# Surrogate-model predictions for known or invented materials (not simulated directly)

[ML-r2SCAN] tetragonal gadolinium indium silicide (Gd3InSi) (I4/mcm, #140), neutral point defect V_In, In-rich: formation energy = 2.3 eV
[ML-r2SCAN+rVV10] amorphous Sb92Bi8 oxide (remark: a learned potential made the glass): Young's modulus = 71 GPa
[an ML model of the study of adsorption in HSE06+D4 (starting from r2SCAN's structures)] Pt2AsTe (R3m), (21-34) surface: fluorine adsorption energy E_ads at the HSE06-D4 level = 0.2 eV
[ML-r2SCAN+rVV10] rhombohedral cesium scandium telluride (CsScTe2) (R-3m, #166), (10-14) slab: surface energy = 0.3 J/m²
[ML-r2SCAN] orthorhombic calcium platinum oxide (Ca5Pt2O12) (Pmm2, #25): bulk modulus B0 = 103 GPa
[ML-r2SCAN+rVV10] tetragonal Al2SbAs (I-42d, #122), at 300 K: phonon thermal conductivity of the isotopically pure crystal = 43 W/m·K
[ML-r2SCAN] rhombohedral potassium aluminum lead fluoride (K2AlPb3F11) (R3m, #160): ε(0) = 20
[an ML model of a learned potential] amorphous S-Se-Ge-As (22 at.% Se, 18 at.% Ge and 10 at.% As, balance S): dens. = 2.9 g/cm^3
[ML-GW (G₀W₀@r2SCAN)] orthorhombic CsTbP2Se6 (Pmmm, #47) (remark: 4f levels left out): estimated energy gap = 3.2 eV
[ML-HSE06 on a learned potential's paths] trigonal calcium ruthenium oxide (CaRu2O6) (P-31m, #162), Ca diffusing interstitially, ion charge: 2, path: the easiest: migration barrier = 1.0 eV
[ML-r2SCAN] tetragonal intermetallic TaW2Pt (P4/nmm, #129): enthalpy of formation = -0.3 eV atom⁻¹
[ML-r2SCAN] amorphous SiO2/HfO2 with an oxide layer of 50% Ge and 50% Li, at 3.6×10¹⁴ cations/cm² (remark: a learned potential made the glass; this method failed a lab check; the HfO2 is largely crystalline): threshold-voltage change (ΔVTH) = -0.55 V
[ML-HSE06] rhombohedral aluminum rhodium sulfide (Al3RhS6) (R3, #146), point defect S_Rh (remark: further charges may be stable): charge-state transition level (+1/0) referenced to the VBM = 1.0 eV
[ML-r2SCAN+rVV10 with HSE06 band edges] Pm-3m TiIr3(100) on P-4m2 InGaAs2(100) [zincblende (110)] (remark: this method failed a lab check): n-type Schottky barrier = -0.1 eV
[ML-r2SCAN+rVV10] rhombohedral KGe2SbTe4(0001) surface (R3m, #160): surface energy = 0.4 J/m²
[ML-r2SCAN] Tl–AlAs(001) interface: interfacial energy σ = 0.8 J/m²